These calculated values have been blurred a little, so none is exact

Formula; Space group; System; Functional; Remark; Result
c-Si; -; substitutional Bi paired with a N interstitial; approximate HSE06; -; complex binding energy for (Bi_{Si}-Nᵢ)[1+] from Bi_{Si}[1+] + Nᵢ[0] (positive means attraction) 0.56 eV
monoclinic HfO₂; -; interstitial O paired with interstitial O; approximate HSE06; O_i–O_i(0) is lower with its parts further apart; (1+/0) thermodynamic transition level above the valence band edge 1.76 eV
4H-CSi; P6₃mc; antisite Si on the C sublattice paired with antisite Si on the C sublattice; approximate HSE06; -; (1+/0) thermodynamic transition level above the valence band edge 1.16 eV
ordered crystalline GaInO₄Zn; P2/m; migration of the He interstitial, neutral; approximate r2SCAN; -; ΔE_m ([0 1 0] direction) 1.24 eV
β-Ga₂O₃; -; Zn at the Ga position paired with a Li interstitial; approximate HSE06; -; complex binding energy for (Zn_{Ga}-Liᵢ)[1+] from Zn_{Ga}[0] + Liᵢ[1+] (positive means attraction) 0.49 eV